formula	functional	remark	elastic modulus [GPa]
non-crystalline (Al$_2$O$_3$)$_{0.22}$(HfO$_2$)$_{0.39}$(SiO$_2$)$_{0.39}$	ML-r2SCAN+rVV10	a learned potential made the glass	112
a-Mo$_{56}$Zr$_{44}$ (at.%)	ML-r2SCAN meta-GGA	a learned potential made the glass; the modulus is about 15% above a fully relaxed glass's	96
amorphous Si75In18Al7 oxide	ML-r2SCAN+rVV10	a learned potential made the glass	69
amorphous Nb74B26 oxide	ML-r2SCAN+rVV10	a learned potential made the glass	60
non-crystalline (ZrO$_2$)$_{0.503}$(HfO$_2$)$_{0.291}$(Nb$_2$O$_5$)$_{0.117}$(MgO)$_{0.089}$	ML-r2SCAN+rVV10	a learned potential made the glass	127
non-crystalline Si₀.₈₁K₀.₁₉O₁.₇₁₅	ML-r2SCAN+rVV10	a learned potential made the glass	48.8
amorphous Ti38Hf38Fe24 oxide	ML-r2SCAN+rVV10	a learned potential made the glass	125
amorphous Ga15In9Se76	ML-r2SCAN+rVV10	a learned potential made the glass	21.8
non-crystalline Sr$_{22}$C$_{78}$ (at.%, density 2.225 g/cm³)	ML-r2SCAN+rVV10	a learned potential made the glass	112
non-crystalline (SnO$_2$)$_{0.53}$(GeO$_2$)$_{0.47}$	ML-r2SCAN+rVV10	a learned potential made the glass	90
amorphous Ni67Co18P15 oxide	ML-r2SCAN+rVV10	a learned potential made the glass	93
non-crystalline (Al$_2$O$_3$)$_{0.587}$(TiO$_2$)$_{0.347}$(La$_2$O$_3$)$_{0.066}$	ML-r2SCAN+rVV10	a learned potential made the glass	140
a-Fe$_{74}$Si$_{13}$B$_{13}$ (at.%)	ML-r2SCAN meta-GGA	a learned potential made the glass; the modulus is about 15% above a fully relaxed glass's	166
non-crystalline (HfO$_2$)$_{0.723}$(WO$_3$)$_{0.213}$(Nb$_2$O$_5$)$_{0.064}$	ML-r2SCAN+rVV10	a learned potential made the glass	100
a-Fe$_{67}$Zr$_5$Si$_{12}$B$_{16}$ (at.%)	ML-r2SCAN meta-GGA	a learned potential made the glass; the modulus is about 15% above a fully relaxed glass's	166
non-crystalline Si$_6$Te$_{59}$Se$_{35}$ (at.%)	ML-r2SCAN+rVV10	a learned potential made the glass	16.9
non-crystalline (Sc$_2$O$_3$)$_{0.55}$(WO$_3$)$_{0.45}$	ML-r2SCAN+rVV10	a learned potential made the glass	96
non-crystalline (B$_2$O$_3$)$_{0.37}$(SiO$_2$)$_{0.466}$(ZnO)$_{0.164}$	ML-r2SCAN+rVV10	a learned potential made the glass	39.6
amorphous B23N41Si19H17 at 2.419 g/cm³	ML-r2SCAN+rVV10	a learned potential made the glass	170
a-Co$_{53}$Fe$_{16}$B$_{17}$C$_{14}$ (at.%)	ML-r2SCAN meta-GGA	a learned potential made the glass; the modulus is about 15% above a fully relaxed glass's	191
non-crystalline Si$_{86}$C$_{14}$ (density 2.298 g/cm³)	ML-r2SCAN+rVV10	a learned potential made the glass	126
amorphous Hf54La35Ta11 oxide	ML-r2SCAN+rVV10	a learned potential made the glass	111
non-crystalline Si$_{69}$H$_{20}$N$_{11}$ (density 2.014 g/cm³)	ML-r2SCAN+rVV10	a learned potential made the glass	80
non-crystalline (Ta$_2$O$_5$)$_{0.6}$(Y$_2$O$_3$)$_{0.4}$	ML-r2SCAN+rVV10	a learned potential made the glass	102
amorphous La51Al22Si16Ni11 oxide	ML-r2SCAN+rVV10	a learned potential made the glass	85
non-crystalline (SiO$_2$)$_{0.705}$(Y$_2$O$_3$)$_{0.156}$(HfO$_2$)$_{0.139}$	ML-r2SCAN+rVV10	a learned potential made the glass	85
non-crystalline (SnO$_2$)$_{0.507}$(In$_2$O$_3$)$_{0.209}$(Al$_2$O$_3$)$_{0.149}$(Ga$_2$O$_3$)$_{0.134}$	ML-r2SCAN+rVV10	a learned potential made the glass	125
non-crystalline Al$_{0.58}$Mg$_{0.42}$O$_{0.938}$N$_{0.235}$	ML-r2SCAN+rVV10	a learned potential made the glass	148
non-crystalline Ge$_6$Te$_{27}$Se$_{67}$ (at.%)	ML-r2SCAN+rVV10	a learned potential made the glass	14.7
a-Ni$_{32}$Fe$_{29}$B$_{39}$ (at.%)	ML-r2SCAN meta-GGA	a learned potential made the glass; the modulus is about 15% above a fully relaxed glass's	192
non-crystalline Al$_{11}$B$_{69}$H$_{20}$ (at.%, density 2.475 g/cm³)	ML-r2SCAN+rVV10	a learned potential made the glass	305
a-W$_{80}$Ti$_{20}$	ML-r2SCAN meta-GGA	a learned potential made the glass; the modulus is about 15% above a fully relaxed glass's	194